ML estimates for materials that may not exist (not first-principles results):

[ML-r2SCAN] LaY3Ag4Ge4 in P-1: phonon-limited resistivity at 300 K = 82 μΩ cm
[ML-r2SCAN+rVV10] film of Hf(0001) on TiSi2(111) (C49 structure) (remark: this method failed a lab check): work of separation = 3.85 J/m²